Values estimated by a neural network:

Q: What does ML-r2SCAN+rVV10 with HSE06 band edges give for a Br atom occupying a S lattice site in triclinic ordered GeSe₀.₇₅S₀.₂₅ in P-1 (in the growth limit that most favours this defect) (remark: further charges may be stable)?
A: The formation energy (E_F = E_g/2) is 1.0 eV.

Q: What does an ML model of the study of a defect (r2SCAN+rVV10, against HSE06's band edges) give for a Te-site vacancy in tetragonal CsYTe₂ in I4/mcm (remark: further charges may be stable)?
A: The defect formation energy at mid-gap under the most favorable growth conditions is 0.6 eV.

Task: estimate the ML-r2SCAN+rVV10 with HSE06 band edges result for a Sb-site vacancy in orthorhombic Ba₂Sn₃Sb₆ in Pnma (in the growth limit that most favours this defect) (remark: further charges may be stable).
Answer: formation energy (E_F = E_g/2) 0.9 eV

Q: What does ML-r2SCAN+rVV10 with HSE06 band edges give for Al on S's site in HgIn4P4S in R3m (in the growth that favours it most) (remark: further charges may be stable)?
A: The formation energy (E_F = E_g/2) is 3.0 eV.

Task: estimate the ML-r2SCAN with HSE06 band edges result for Si on B's site in YAl3(BO3)4 in R32 (in the growth that favours it most) (remark: further charges may be stable).
Answer: formation energy (E_F = E_g/2) 1.6 eV

Task: estimate the ML-r2SCAN+rVV10 with HSE06 band edges result for a Se atom occupying a Bi lattice site in orthorhombic Cs₃BiS₄ in Pnma (in the growth limit that most favours this defect) (remark: further charges may be stable).
Answer: formation energy (E_F = E_g/2) 1.1 eV

Task: estimate the ML-r2SCAN with HSE06 band edges result for antisite Si on the Sn sublattice in orthorhombic SiSn₄Sb₂O₁₂ in Pmc2₁ (in the growth limit that most favours this defect) (remark: further charges may be stable).
Answer: formation energy (E_F = E_g/2) 1.6 eV

Task: estimate the ML-r2SCAN+rVV10 with HSE06 band edges result for O vacancy in Sb(HSO3)(SO3) in Cc (in the growth that favours it most) (remark: further charges may be stable).
Answer: formation energy (E_F = E_g/2) 1.5 eV

Q: What does ML-r2SCAN with HSE06 band edges give for a Ho atom occupying an Y lattice site in monoclinic Ba₂Y₂O₅ in C2/m (in the growth limit that most favours this defect) (remark: further charges may be stable)?
A: The formation energy (E_F = E_g/2) is 0.1 eV.

Q: What does ML-r2SCAN+rVV10 with HSE06 band edges give for a Sn atom occupying an Al lattice site in chalcopyrite AgAlTe₂ (in the growth limit that most favours this defect) (remark: further charges may be stable)?
A: The formation energy (E_F = E_g/2) is 0.8 eV.

Task: estimate the ML-r2SCAN+rVV10 with HSE06 band edges result for an As interstitial in triclinic NaSr₂Mg₂Be₈As₉ in P1 (in the growth limit that most favours this defect) (remark: further charges may be stable).
Answer: formation energy (E_F = E_g/2) 2.1 eV

Q: What does ML-r2SCAN+rVV10 with HSE06 band edges give for antisite Te on the Ga sublattice in monoclinic BiGa₃Te₆ in Cm (in the growth limit that most favours this defect) (remark: further charges may be stable)?
A: The formation energy (E_F = E_g/2) is 1.1 eV.

Task: estimate the ML-r2SCAN with HSE06 band edges result for Tb on Gd's site in GdBiBAs3O12 in P-1 (in the growth that favours it most) (remark: further charges may be stable).
Answer: formation energy (E_F = E_g/2) 0.2 eV

Q: What does an ML model of the study of a defect (r2SCAN, against HSE06's band edges, with one trapped carrier's self-interaction removed) give for a Te atom occupying a Se lattice site in cubic HfOSe in P2₁3 (remark: further charges may be stable)?
A: The defect formation energy at mid-gap under the most favorable growth conditions is 0.7 eV.

Q: What does ML-r2SCAN with HSE06 band edges give for a Ni atom occupying a W lattice site in triclinic BiCuW₂O₈ in P-1 (in the growth limit that most favours this defect) (remark: further charges may be stable)?
A: The formation energy (E_F = E_g/2) is 0.8 eV.

Task: estimate the ML model of the study of a defect (r2SCAN, against HSE06's band edges) result for Te at an interstitial site in hexagonal Mg₂Sn₃O₈ in P6₃mc (remark: further charges may be stable).
Answer: defect formation energy at mid-gap under the most favorable growth conditions 1.7 eV

Task: estimate the ML-r2SCAN with HSE06 band edges result for Si at an interstitial site in trigonal Sc₄Fe₂O₉ in P-3c1 (in the growth limit that most favours this defect) (remark: further charges may be stable).
Answer: formation energy (E_F = E_g/2) 1.1 eV

Task: estimate the ML model of the study of a defect (r2SCAN, against HSE06's band edges, with one trapped carrier's self-interaction removed) result for Rh on Ge's site in Ge2MoO7 in I212121 (remark: further charges may be stable).
Answer: defect formation energy at mid-gap under the most favorable growth conditions 1.7 eV

Task: estimate the ML-r2SCAN with HSE06 band edges result for a Ba atom occupying a K lattice site in triclinic K₄SnO₄ in P-1 (in the growth limit that most favours this defect) (remark: further charges may be stable).
Answer: formation energy (E_F = E_g/2) -0.7 eV

Q: What does ML-r2SCAN with HSE06 band edges give for a Ba-site vacancy in orthorhombic BaTmCuS₃ in Cmcm (in the growth limit that most favours this defect) (remark: further charges may be stable)?
A: The formation energy (E_F = E_g/2) is 0.0 eV.

Q: What does ML-r2SCAN+rVV10 with HSE06 band edges give for antisite Sr on the Ag sublattice in tetragonal SrAgTeF in P4/nmm (in the growth limit that most favours this defect) (remark: further charges may be stable)?
A: The formation energy (E_F = E_g/2) is 2.7 eV.

Q: What does ML-r2SCAN+rVV10 with HSE06 band edges give for As on Te's site in GeBi2Te4 in R3m (in the growth that favours it most) (remark: further charges may be stable)?
A: The formation energy (E_F = E_g/2) is 0.2 eV.

Q: What does ML-r2SCAN with HSE06 band edges give for a Ni atom occupying a Sb lattice site in monoclinic AgGeSbO₅ in C2/c (in the growth limit that most favours this defect) (remark: further charges may be stable)?
A: The formation energy (E_F = E_g/2) is 3.1 eV.

Task: estimate the ML model of the study of a defect (r2SCAN, against HSE06's band edges) result for As on Nb's site in CaNbO4 in P-1 (remark: further charges may be stable).
Answer: defect formation energy at mid-gap under the most favorable growth conditions 0.2 eV